Surrogate-model predictions

formula, system, method, remark, result
anatase TiO2, Mo substituting for Ti next to a Zn_Ti substitution, ML-HSE06, shallow levels aren't counted, location of ε(+3/+2) above the valence band edge 0.5 eV
3C-GaP, substitutional Re on the Ga site with As substituting for Ga as its nearest neighbour, ML-HSE06, shallow levels aren't counted, +3/+2 charge-state transition energy above the VBM 0.16 eV